Every entry in this file is a machine-learned estimate of what the listed functional would return, not a calculated or measured result. Some random noise has been added.

Here the pair binding strength (energy by which the neutral pair lies below its separate neutral constituents) for Be on the Al sublattice and a vacancy on the Al sublattice in adjacent positions in the Al2O3 (C2/m) lattice is given by ML-predicted HSE06 as about -0.06 eV.
The value we adopt for the ML-predicted HSE06 defect-pair binding energy of polar orthorhombic HfO2 with a single O vacancy sitting right next to P occupying one Hf site (remark: all defects neutral) is 0.9 eV.
Modelling Li at a site normally held by Ga as a nearest neighbour of the Ag_Ga substitutional defect in β-Ga2O3 with ML-predicted HSE06, one finds that the defect binding energy (pair and separate parts all uncharged, positive means bound) is 1.3 eV.
Result for S at an interstitial site in the first coordination shell of a single Au interstitial in bulk 2H-WS2, ML-predicted HSE06 level, pair dissociation energy (energy needed to split the neutral pair into isolated neutral defects): about 0.99 eV.
With exchange and correlation described by ML-predicted HSE06, the binding energy (cost of moving the two defects far apart, all species neutral) for Ru at an interstitial site next to the Br-on-O substitution in La2O3 is -0.1 eV.
Applied to a single Cr atom replacing Si directly beside Bi occupying one C site in 3C-SiC, ML-predicted HSE06 gives the defect binding energy (pair and separate parts all uncharged, positive means bound) as about 2.3 eV.
The ML-predicted HSE06 data give the association energy (energy released on pairing, with all species neutral) for a defect pair in bixbyite Sc2O3 with one As atom in place of a host O atom next to an extra Fe atom between lattice sites as about 3.1 eV.
Evaluating the defect-pair binding energy for the 1NN complex of one Zr atom in an interstitial position with the Y-on-Ga substitution in GaP (remark: all defects neutral) with ML-predicted HSE06 gives 1.0 eV.
At the ML-predicted HSE06 level, the neutral complex binding energy for orthorhombic Si2N2O with a single N vacancy sitting right next to the As-on-N substitution is 1.6 eV.
In the case of C substituting for O paired with substitutional Al on the Ge site at nearest-neighbour distance in rutile GeO2, the pair binding energy (energy of the isolated neutral defects minus that of the neutral pair) from ML-predicted HSE06 is 0.0 eV.
According to ML-predicted HSE06, the pair dissociation energy (energy needed to split the neutral pair into isolated neutral defects) for bixbyite In2O3 containing As on the O sublattice and the Br-on-O substitution as nearest neighbours equals about 0.9 eV.
The ML-predicted HSE06 prediction for the defect-defect binding energy of the 1NN complex of a vacancy on the S sublattice with the Br-on-S substitution in bulk 2H-MoS2 (remark: all defects neutral) is 0.8 eV.
For substitutional Sb on the Al site as a nearest neighbour of one Br atom in place of a host N atom in wurtzite AlN, the binding energy (separated minus paired, all defects neutral) expected from ML-predicted HSE06 is -0.2 eV.
With ML-predicted HSE06, the binding energy for α-Al2O3 with Cl occupying one O site sitting right next to the Fe interstitial (remark: all defects neutral) is about -1.4 eV.
Question: For the nearest-neighbour pair of a single Li atom replacing Al and Si occupying one O site in α-Al2O3 (remark: all defects neutral), what is the defect-pair binding energy in ML-predicted HSE06? Answer: 4.46 eV.
The ML-predicted HSE06 functional places the neutral-pair binding energy for Zr at an interstitial site immediately neighbouring a single Na interstitial in bixbyite Y2O3 at 0.38 eV.
The entry for the nearest-neighbour configuration of Sb occupying one O site and Sb on the O sublattice in wurtzite ZnO records the ML-predicted HSE06 pair stabilization energy (energy saved by combining two neutral defects into a neutral complex) as 1.3 eV.
